Provenance: each value below was estimated by a machine-learned model emulating the named method, and none was calculated or measured. Some random noise has been added.

Modelling the Be-on-Ge substitution in the interfacial region of ruthenium/germanium (110) (remark: an idealized interface) with ML-estimated DFT-r2SCAN, one finds that the interface segregation energy (lowest-energy interface site minus semiconductor bulk site) is -1.3 eV.
Within ML-estimated DFT-r2SCAN, the segregation energy (minimum dopant energy over interface sites minus its energy within the semiconductor) for the HfRh (relaxed from COD 1522742)/silicon (100) heterointerface hosting an extra N atom between lattice sites (remark: an idealized interface) comes to -2.4 eV.
The ML-estimated DFT-r2SCAN value of the best-site segregation energy for the niobium trialuminide/silicon (100) interface with one Zn atom in place of a host Si atom (remark: an idealized interface) is -1.6 eV.
The bulk-to-interface transfer energy (dopant energy at the best interface site minus that in the semiconductor) for Cu at an interstitial site sitting between the NbCr$_2$ (relaxed from COD 1524739) film and the silicon (100) surface (remark: an idealized interface), according to ML-estimated DFT-r2SCAN, is about -1.47 eV.
The short answer is that the ML-estimated DFT-r2SCAN interface segregation energy (referenced to the dopant inside the semiconductor, negative if the best interface site attracts it) for Ru at an interstitial site at the plane of contact between tungsten mononitride and silicon (110) (remark: an idealized interface) is -2.1 eV.
Next is the H_i defect sitting between the YGa$_2$ film and the silicon (100) surface (remark: an idealized interface), where ML-estimated DFT-r2SCAN puts the segregation energy per dopant atom at about -1.3 eV.
Method: ML-estimated DFT-r2SCAN; property: bulk-to-interface segregation energy; structure: an extra Ru atom between lattice sites at the lead/SiGe (110) interface (remark: an idealized interface); value: about -1.90 eV.
For As on a host lattice site located at the germanium (111)/nickel monosilicide (MnP type) boundary (remark: an idealized interface), the ML-estimated DFT-r2SCAN best-site segregation energy is about -1.10 eV.
In the case of one Nb atom in an interstitial position at the buried interface of CuZn (relaxed from COD 9008814)-covered germanium (100) (remark: an idealized interface), the segregation energy (dopant energy at the best interface site minus that inside the semiconductor) from ML-estimated DFT-r2SCAN is -2.33 eV.
At the ML-estimated DFT-r2SCAN level, the best-site segregation energy for the Ru interstitial located at the germanium (100)/tungsten disilicide (MoSi2 type) boundary (remark: an idealized interface) is about -2.7 eV.
The table lists the ML-estimated DFT-r2SCAN segregation energy (minimum dopant energy over interface sites minus its energy within the semiconductor) for one Au atom in an interstitial position at the plane of contact between rhenium (hcp) and silicon (111) (remark: an idealized interface) as -1.4 eV.
With the ML-estimated DFT-r2SCAN functional, the energy of segregation (dopant at the optimal interface site minus dopant in the semiconductor) for a single Te atom replacing Si at the silicon (110) face beneath a layer of tantalum monoboride (relaxed from COD 2310099) (remark: an idealized interface) works out to -2.5 eV.
The ML-estimated DFT-r2SCAN number for the segregation energy (negative when the best interface site is more stable than a site inside the semiconductor) of a single Cr interstitial at the interface between copper and SiGe (110) (remark: an idealized interface) is -1.6 eV.
Entry for Al on the Ge sublattice at the interface between platinum digermanide and germanium (111) (remark: an idealized interface): ML-estimated DFT-r2SCAN interface segregation energy (referenced to the dopant inside the semiconductor, negative if the best interface site attracts it) = about -0.97 eV.
Result for the Na interstitial at an interface site in the a-TiZrO$_4$/germanium (100) stack (remark: an idealized interface; a learned potential made the glass), ML-estimated DFT-r2SCAN level, dopant segregation energy (best interface site relative to the semiconductor interior, negative if the interface is preferred): -2.5 eV.
In the case of the lutetium/silicon (110) interface with substitutional Te (remark: an idealized interface), the segregation energy per dopant atom from ML-estimated DFT-r2SCAN is -2.3 eV.
For the interfacial dopant segregation energy of calcium digermanide on silicon (111) with an interstitial Ta atom at the interface (remark: an idealized interface), ML-estimated DFT-r2SCAN yields about -0.6 eV.
The interface segregation energy that ML-estimated DFT-r2SCAN assigns to the Nb interstitial at the interface that germanium (110) forms with erbium monosilicide (CrB type) (remark: an idealized interface) is -2.44 eV.
